compound & functional & remark & hole barrier from the first layer into the second [eV] \\
\hline
SrSn$_{0.75}$Ge$_{0.25}$O$_{3}$–LaAl$_{0.25}$Sc$_{0.75}$O$_{3}$ heterointerface (substrate: SrTiO$_{3}$(001)) & an ML model of a dielectric-dependent hybrid + spin-orbit coupling & this method failed a lab check & -0.65 \\
KTa$_{0.25}$Nb$_{0.75}$O$_{3}$–YSc$_{0.5}$In$_{0.5}$O$_{3}$ heterointerface (substrate: SrTiO$_{3}$(001)) & an ML model of a dielectric-dependent hybrid + spin-orbit coupling & this method failed a lab check & 0.08 \\
NaSbO$_{3}$–K$_{0.5}$Ag$_{0.5}$Ta$_{0.5}$Nb$_{0.5}$O$_{3}$ heterointerface (substrate: Ba$_{0.5}$Pb$_{0.5}$TiO$_{3}$(001)) & an ML model of a dielectric-dependent hybrid + spin-orbit coupling & this method failed a lab check & -0.88 \\
AgTaO3/AgNb0.25Sb0.75O3 on SrTiO3(001) & an ML model of a dielectric-dependent hybrid + spin-orbit coupling & this method failed a lab check & 0.07 \\
Ba0.5Sr0.5Ti0.5Ge0.5O3/SrSn0.5Ti0.5O3 on KTaO3(001) & an ML model of a dielectric-dependent hybrid + spin-orbit coupling & this method failed a lab check & 0.44 \\
PbHf$_{0.75}$Sn$_{0.25}$O$_{3}$–SrZr$_{0.75}$Ti$_{0.25}$O$_{3}$ heterointerface (substrate: Sr$_{0.5}$Ca$_{0.5}$HfO$_{3}$(001)) & an ML model of a dielectric-dependent hybrid + spin-orbit coupling & this method failed a lab check & 0.98 \\
β-AlIn$_{0.5}$Ga$_{0.5}$O$_{3}$–β-Al$_{1.25}$In$_{0.25}$Ga$_{0.5}$O$_{3}$ heterointerface (substrate: β-AlIn$_{0.25}$Ga$_{0.75}$O$_{3}$(001)) & an ML model of a dielectric-dependent hybrid + spin-orbit coupling & this method failed a lab check & 0.28 \\
PbHf0.75Ti0.25O3/BaTiO3 on SrTiO3(001) & an ML model of a dielectric-dependent hybrid + spin-orbit coupling & this method failed a lab check & 0.73 \\
Ba$_{0.5}$Pb$_{0.5}$Zr$_{0.5}$Hf$_{0.5}$O$_{3}$–LaLuO$_{3}$ heterointerface (substrate: BaTiO$_{3}$(001)) & an ML model of a dielectric-dependent hybrid + spin-orbit coupling & this method failed a lab check & -0.07 \\
β-Ga$_{2}$O$_{3}$–β-Al$_{0.5}$In$_{0.5}$GaO$_{3}$ heterointerface (substrate: β-Al$_{0.25}$Ga$_{1.75}$O$_{3}$(−201)) & an ML model of a dielectric-dependent hybrid + spin-orbit coupling & this method failed a lab check & -0.43 \\
AgTaO3/PbSnO3 on Ba0.5Pb0.5HfO3(001) & an ML model of a dielectric-dependent hybrid + spin-orbit coupling & this method failed a lab check & 0.11 \\
β-Al0.25In0.25Ga1.5O3/β-Al1.25In0.5Ga0.25O3 on β-Al0.25In0.25Ga1.5O3(001) & an ML model of a dielectric-dependent hybrid + spin-orbit coupling & this method failed a lab check & 0.18 \\
PbZr0.5Ti0.5O3/LaGaO3 on SrTiO3(001) & an ML model of a dielectric-dependent hybrid + spin-orbit coupling & this method failed a lab check & 1.16 \\
KTa0.75Nb0.25O3/PbZr0.5Ge0.5O3 on K0.5Na0.5NbO3(001) & an ML model of a dielectric-dependent hybrid + spin-orbit coupling & this method failed a lab check & -0.95 \\
SrSnO$_{3}$–CaSnO$_{3}$ heterointerface (substrate: CaTiO$_{3}$(001)) & an ML model of a dielectric-dependent hybrid + spin-orbit coupling & this method failed a lab check & 0.06 \\
Ba0.5Pb0.5HfO3/SrHfO3 on Sr0.5Pb0.5Zr0.5Ti0.5O3(001) & an ML model of a dielectric-dependent hybrid + spin-orbit coupling & this method failed a lab check & 0.95 \\
La$_{0.5}$Bi$_{0.5}$Al$_{0.25}$Sc$_{0.75}$O$_{3}$–PbTiO$_{3}$ heterointerface (substrate: KTaO$_{3}$(001)) & an ML model of a dielectric-dependent hybrid + spin-orbit coupling & this method failed a lab check & -0.25 \\
NaTaO$_{3}$–Ba$_{0.5}$Sr$_{0.5}$TiO$_{3}$ heterointerface (substrate: Sr$_{0.5}$Ca$_{0.5}$Zr$_{0.75}$Ti$_{0.25}$O$_{3}$(001)) & an ML model of a dielectric-dependent hybrid + spin-orbit coupling & this method failed a lab check & -0.42 \\
BaSn$_{0.5}$Ge$_{0.5}$O$_{3}$–SrZr$_{0.75}$Hf$_{0.25}$O$_{3}$ heterointerface (substrate: K$_{0.5}$Ag$_{0.5}$Ta$_{0.25}$Sb$_{0.75}$O$_{3}$(001)) & an ML model of a dielectric-dependent hybrid + spin-orbit coupling & this method failed a lab check & 0.22 \\
PbTiO3/Sr0.5Ca0.5Zr0.5Hf0.5O3 on LaAl0.25Sc0.75O3(001) & an ML model of a dielectric-dependent hybrid + spin-orbit coupling & this method failed a lab check & 1.60 \\
β-(In$_{0.125}$Ga$_{0.875}$)$_{2}$O$_{3}$–β-(Al$_{0.625}$Ga$_{0.375}$)$_{2}$O$_{3}$ heterointerface (substrate: β-Al$_{1.25}$Ga$_{0.75}$O$_{3}$(010)) & an ML model of a dielectric-dependent hybrid + spin-orbit coupling & this method failed a lab check & 0.10 \\
β-Al$_{1.25}$In$_{0.5}$Ga$_{0.25}$O$_{3}$–β-Al$_{0.5}$In$_{0.25}$Ga$_{1.25}$O$_{3}$ heterointerface (substrate: β-Al$_{1.25}$Ga$_{0.75}$O$_{3}$(010)) & an ML model of a dielectric-dependent hybrid + spin-orbit coupling & this method failed a lab check & -0.21 \\
La$_{0.5}$Y$_{0.5}$ScO$_{3}$–LaAl$_{0.5}$Ga$_{0.5}$O$_{3}$ heterointerface (substrate: K$_{0.5}$Ag$_{0.5}$NbO$_{3}$(001)) & an ML model of a dielectric-dependent hybrid + spin-orbit coupling & this method failed a lab check & -0.10 \\
LaGaO$_{3}$–LaAl$_{0.75}$Lu$_{0.25}$O$_{3}$ heterointerface (substrate: YGa$_{0.25}$Lu$_{0.75}$O$_{3}$(001)) & an ML model of a dielectric-dependent hybrid + spin-orbit coupling & this method failed a lab check & -0.22 \\